Estimates for ideal, clean interfaces

surrogate r2SCAN+rVV10 run on monoclinic Cu2SiSe3(010) grown on orthorhombic BaSiN2(010) finished: ideal work of separation = 0.57 J/m2
surrogate r2SCAN+rVV10 run on L10 NbIr(110) grown on rhombohedral CaMgC2O6(10-14) (remark: this method failed a lab check: work of separation) finished: ideal work of separation = 1.07 J/m2
surrogate r2SCAN+rVV10 run on hexagonal NbB2(10-11) grown on cubic MgPd(110) finished: ideal work of separation = 2.76 J/m2
surrogate r2SCAN+rVV10 run on P63/mmc Mg(10-10) on Cmcm CaTi2O4(010) finished: ideal work of separation = 1.7 J/m2
surrogate r2SCAN+rVV10 run on cubic LaRu2(111) grown on hexagonal LiO(0001) (remark: this method failed a lab check: work of separation) finished: ideal work of separation = 5.54 J/m2
surrogate r2SCAN+rVV10 run on tetragonal CrO2(100) grown on tetragonal Ba2ZnN2(110) (remark: this method failed a lab check: work of separation) finished: ideal work of separation = 1.33 J/m2
surrogate r2SCAN+rVV10 run on hexagonal CuS(0001) grown on cubic CsPbF3(110) (remark: this method failed a lab check: work of separation) finished: ideal work of separation = 0.43 J/m2
surrogate r2SCAN+rVV10 run on cubic LaCd(100) grown on L12 Ni3Si(100) finished: ideal work of separation = 3.66 J/m2
surrogate r2SCAN+rVV10 run on P63/mmc Cr2AlC(0001) on R3m InSe(0001) (remark: this method failed a lab check: work of separation) finished: ideal work of separation = 1.81 J/m2
surrogate r2SCAN+rVV10 run on body-centered tetragonal In(001) grown on NaCl-type TbTe(100) finished: ideal work of separation = 0.81 J/m2
surrogate r2SCAN+rVV10 run on monoclinic TaTe2(20-1) grown on tetragonal CuAu(101) finished: ideal work of separation = 1 J/m2
surrogate r2SCAN+rVV10 run on cubic ScS(100) grown on monoclinic YTaO4(001) (remark: this method failed a lab check: work of separation) finished: ideal work of separation = 1.63 J/m2
surrogate r2SCAN+rVV10 run on Sr(001) deposited on CaMoO4(112) (scheelite structure) (remark: this method failed a lab check: a work of adhesion's change between two substrates) finished: ideal work of separation = 1.05 J/m2
surrogate r2SCAN+rVV10 run on hexagonal MoN(10-11) grown on rhombohedral InF3(01-12) (remark: this method failed a lab check: work of separation) finished: ideal work of separation = 1.83 J/m2
surrogate r2SCAN+rVV10 run on tetragonal ZrO2(100) grown on rhombohedral Fe2O3(01-12) finished: ideal work of separation = 1.87 J/m2
surrogate r2SCAN+rVV10 run on P4/mbm Ta3B2(100) on Cmc21 WP2(010) finished: ideal work of separation = 3.75 J/m2
surrogate r2SCAN+rVV10 run on Cmcm YSi(111) on Pm-3m SrTiO3(100) (remark: this method failed a lab check: work of separation) finished: ideal work of separation = 1.39 J/m2
surrogate r2SCAN+rVV10 run on cubic Nb3Pt(100) grown on cubic YB12(110) finished: ideal work of separation = 4.87 J/m2
surrogate r2SCAN+rVV10 run on Fm-3m ScB12(111) on P63/mmc Na3As(10-10) (remark: this method failed a lab check: work of separation) finished: ideal work of separation = 1.25 J/m2
surrogate r2SCAN+rVV10 run on orthorhombic Ru4Si3(001) grown on hexagonal Tc(10-10) finished: ideal work of separation = 4.39 J/m2
surrogate r2SCAN+rVV10 run on tetragonal TiH2(101) grown on Td-WTe2(001) finished: ideal work of separation = 0.53 J/m2
surrogate r2SCAN+rVV10 run on rhombohedral Sr2NBr(10-14) grown on tetragonal Th2N2Te(103) finished: ideal work of separation = 1.09 J/m2
surrogate r2SCAN+rVV10 run on triclinic In4Sn3O12(01-1) grown on cubic Ar(111) finished: ideal work of separation = 0.19 J/m2
surrogate r2SCAN+rVV10 run on Na(110) deposited on Al-terminated LiAlO2(101) (γ-LiAlO2 structure) (remark: this method failed a lab check: a work of adhesion's change between two substrates) finished: ideal work of separation = 1.12 J/m2